Surrogate-model predictions

ML-predicted r²SCAN+rVV10 run on Cmce KO(110) on P3121 BeF2(10-11) finished: work of separation = 1.24 J/m²
ML-predicted r²SCAN+rVV10 run on PdCoO2(0001) [R-3m]/SnSe2(0001) [P-3m1] junction (remark: this method failed a lab check: work of separation) finished: work of separation = 2.62 J/m²
ML-predicted r²SCAN+rVV10 run on Co2MnAl(110) [Fm-3m]/BaSnO3(100) [Pm-3m] junction (remark: this method failed a lab check: work of separation) finished: work of separation = 2.51 J/m²
ML-predicted r²SCAN+rVV10 run on Im-3m W(111) on P63mc PbI2(0001) [4H polytype] (remark: this method failed a lab check: work of separation) finished: work of separation = 0.75 J/m²
ML-predicted r²SCAN+rVV10 run on Ta3B2(100) [P4/mbm]/CaGa2As2(10-14) [R-3m] junction (remark: this method failed a lab check: work of separation) finished: work of separation = 1.87 J/m²
ML-predicted r²SCAN+rVV10 run on Hf(10-10) [P6_3/mmc]/Re(10-10) [P6_3/mmc] junction finished: work of separation = 5.3 J/m²
ML-predicted r²SCAN+rVV10 run on Co2AlSi2(01-11) [P-3m1]/ScNi2(110) [Fd-3m] junction finished: work of separation = 3.76 J/m²
ML-predicted r²SCAN+rVV10 run on Ga2AsP(100) [P-4m2] [zincblende (110)]/CaTiO3(010) [Pnma] junction finished: work of separation = 0.63 J/m²
ML-predicted r²SCAN+rVV10 run on Ta(100) [Im-3m]/Ni3Sn4(20-1) [C2/m] junction finished: work of separation = 3.56 J/m²
ML-predicted r²SCAN+rVV10 run on WSi2(001) [I4/mmm]/PdGa(100) [P2_13] junction finished: work of separation = 2.63 J/m²
ML-predicted r²SCAN+rVV10 run on LaRh(010) [Cmcm]/HfH2(101) [I4/mmm] junction finished: work of separation = 1.52 J/m²
ML-predicted r²SCAN+rVV10 run on CaWO4(001) [I4_1/a]/Cs2ZrCl6(100) [Fm-3m] junction finished: work of separation = 0.23 J/m²
ML-predicted r²SCAN+rVV10 run on Cu15Si4(110) [I-43d]/YPtSb(110) [F-43m] junction (remark: this method failed a lab check: work of separation) finished: work of separation = 2.39 J/m²
ML-predicted r²SCAN+rVV10 run on NbAs2(20-1) [C2/m]/Fe3C(010) [Pnma] junction finished: work of separation = 3.44 J/m²
ML-predicted r²SCAN+rVV10 run on NaMgAs(001) [P4/nmm]/BeO(10-10) [P6_3mc] junction finished: work of separation = 0.74 J/m²
ML-predicted r²SCAN+rVV10 run on Fe(110) bonded to TaN(110) (rock salt structure) (remark: this method has passed no lab check, and failed one on pairs that react) finished: work of separation = 4.22 J/m²
ML-predicted r²SCAN+rVV10 run on TaGe2(0001) [P6_222]/CsO(010) [Immm] junction (remark: this method failed a lab check: work of separation) finished: work of separation = 1.09 J/m²
ML-predicted r²SCAN+rVV10 run on C(0001) [P6_3/mmc]/GaSe(0001) [P-6m2] junction (remark: this method failed a lab check: work of separation) finished: work of separation = 0.29 J/m²
ML-predicted r²SCAN+rVV10 run on Zr(0001) bonded to TiO2(110) (brookite structure) (remark: this method failed a lab check: a work of adhesion's change between two substrates) finished: work of separation = 3.14 J/m²
ML-predicted r²SCAN+rVV10 run on P42/mnm Ti2N(110) on I-42d CuBS2(101) (remark: this method failed a lab check: work of separation) finished: work of separation = 3.31 J/m²
ML-predicted r²SCAN+rVV10 run on Rb2O(111) [Fm-3m]/Sb2Se3(100) [Pnma] junction finished: work of separation = 0.33 J/m²
ML-predicted r²SCAN+rVV10 run on Ag(111) [Fm-3m]/ZnSnP2(110) [I-42d] junction (remark: this method failed a lab check: work of separation) finished: work of separation = 1.37 J/m²
ML-predicted r²SCAN+rVV10 run on P-3m1 HfTe2(0001) on P42/mnm TiO2(101) (remark: this method failed a lab check: work of separation) finished: work of separation = 0.3 J/m²
ML-predicted r²SCAN+rVV10 run on HoRh(110) [Pm-3m]/KInTe2(211) [I4/mcm] junction (remark: this method failed a lab check: work of separation) finished: work of separation = 1.42 J/m²